These calculated values have been blurred a little, so none is exact

With approximate HSE, we obtain for the hydrogen-fluorine pair (H_i–F_O) in monoclinic HfO2 [P2_1/c] an association energy for neutral defects (positive = bound) of 3.26 eV.